SbPTe (P1) by ML-HSE => predicted Eg (direct) 0.9 eV
melt-quenched amorphous 79SnO2·16ZnO·5TiO2 by ML-r²SCAN with HSE06's shift (remark: a learned potential made the glass; this method failed a lab check) => n (λ = 633 nm) 2.08
Sr2Co3Ge5 (Ibam) by ML-r²SCAN => D_calc 6.7 g cm⁻³
VPdAu (Pbam) by ML-r²SCAN => LSPR quality factor −ε′/ε″ (λ = 633 nm) 0.1
MgLi5 (F-43m) by ML-r²SCAN => longitudinal sound velocity vL 5.6 km/s
Sr5Mg12Zn6Bi36Rh12 (Im-3) by ML-r²SCAN+rVV10 => absorptive part of the interband relative permittivity at 5 eV 7.1
ruthenium disulphide (I4/m) by ML-r²SCAN shifted to the HSE06 gap => predicted onset–gap separation (E_onset − E_gap) 0.42 eV
MnThI6 (P-31m) by ML-r²SCAN+U+rVV10 => energy distance to the next-lowest conduction band with the same spin orientation 0.0 eV